Approximate values from a learned model for real and hypothetical materials.

| Formula | Space group | Method | Universal anisotropy index |
|---|---|---|---|
| BaAlBiSe₄ (barium aluminum bismuth selenide) | P2₁/m | ML-r2SCAN+rVV10 | 2.16 |
| LaAu6In | P4/mmm | ML-r²SCAN | 1.91 |
| Mn₂TeS₃ | P2₁/c | ML-r2SCAN+rVV10 | 3.5 |
| Na₂H₇As₃O₉ | P-1 | ML-r²SCAN | 1.41 |
| Ba₅Si₈Bi₂S₂O₂₂ | Cmc2₁ | ML-r2SCAN+rVV10 | 0.254 |
| Mn-Pd-Ga compound Mn₂PdGa₃ | P3m1 | ML-r²SCAN | 0.91 |
| Hf-Co-Ir-Pt compound Hf₃Co₁₃Ir₃Pt | P2₁/m | ML-r²SCAN | 0.50 |
| Sc3PbC4 | C2/m | ML-r²SCAN | 1.04 |
| CsSn₂Cl₅ (cesium tin chloride) | I4/mcm | ML-r2SCAN+rVV10 | 0.45 |
| Mg6Rh5Mn | Cmmm | ML-r²SCAN | 0.64 |
| Sr₁₅Fe₅Ge₆Bi₄O₄₅ | P-3m1 | ML-r2SCAN+U | 0.055 |
| RhLa₂Si₄Ge₂ | I4/mmm | ML-r²SCAN | 0.121 |
| TaXe₈I₇F₅₆ | I4 | ML-r²SCAN | 0.81 |
| Sr2TlSnSbAu3 | Pm | ML-r²SCAN | 0.50 |
| Mg₃TeSe₂ | F-43m | ML-r2SCAN+rVV10 | 1.41 |
| Cu-Au-In compound Cu₄Au₄In | I4/m | ML-r²SCAN | 3.0 |
| AcLa₂TiN₄ (actinium lanthanum titanium nitride) | P3₁21 | ML-r²SCAN | 0.083 |
| CaSr₁₅Ge₁₁N₇ | P4mm | ML-r2SCAN+rVV10 | 0.134 |
| Y-Ni-Ga compound YNiGa₆ | P4/mmm | ML-r²SCAN | 0.208 |
| NbNiGe₈ (niobium nickel germanide) | P-31c | ML-r²SCAN | 0.271 |
| Cu-Ag-Ga compound CuAgGa₄ | P4/mmm | ML-r²SCAN | 0.78 |
| Mo3Ir2Ga3 | P-62m | ML-r²SCAN | 0.247 |
| Zr-Zn-Ga-Fe compound ZrZn₃GaFe₆ | Fd-3m | ML-r²SCAN | 2.64 |
| Y-Au-Zn compound Y₃Au₂Zn₄ | C2/m | ML-r²SCAN | 0.47 |